Surrogate-model predictions

[surrogate r2SCAN+rVV10] F-43m YPtSb(100) on Fm-3m CaTe(100): work of separation = 1.4 J/m2
[surrogate r2SCAN+rVV10] Pm-3n V3Si(100) on I-43d Cu15Si4(100): work of separation = 3.9 J/m2
[surrogate r2SCAN+rVV10] Cmcm Hf3AlN(010) on P-43m Cu3TaSe4(110) (remark: this method failed a lab check: work of separation): work of separation = 2.6 J/m2
[surrogate r2SCAN+rVV10] P63mc GaN(11-20) on I-42d MgGeP2(100): work of separation = 1.3 J/m2
[surrogate r2SCAN+rVV10] Fm-3m ErSb(100) on I4/m Hf5Te4(110): work of separation = 0.9 J/m2
[surrogate r2SCAN+rVV10] R-3m PtCoO2(0001) on Pm-3m HoHg(110): work of separation = 5 J/m2
[surrogate r2SCAN+rVV10] CoGe2(110) on top of cubic CdS(100) (remark: this method failed a lab check: work of separation): work of separation = 1.9 J/m2
[surrogate r2SCAN+rVV10] Cmcm NiB(010) on P-3m1 Sc2C(01-11): work of separation = 2.8 J/m2
[surrogate r2SCAN+rVV10] HgIn(10-14) on top of PrH2(110): work of separation = 1.5 J/m2
[surrogate r2SCAN+rVV10] HoTl(110) on top of PtTe2(0001): work of separation = 1.3 J/m2
[surrogate r2SCAN+rVV10] Pd(001) on MoB(110) (α-MoB structure) (remark: this method has passed no lab check, and failed one on pairs that react): work of separation = 4.2 J/m2
[surrogate r2SCAN+rVV10] I4/mmm Gd2BiO2(001) on Fm-3m NaH(100) (remark: this method failed a lab check: work of separation): work of separation = 0.6 J/m2
[surrogate r2SCAN+rVV10] SrBiO3(010) on top of LaYO3(001): work of separation = 1.8 J/m2
[surrogate r2SCAN+rVV10] Au(100) on top of LiPb(11-20): work of separation = 2 J/m2
[surrogate r2SCAN+rVV10] TaRu(110) on top of Ti6O(0001): work of separation = 4.9 J/m2
[surrogate r2SCAN+rVV10] Ga(010) on SnO2(110) (rutile structure) (remark: this method failed a lab check: a work of adhesion's change between two substrates): work of separation = 1.7 J/m2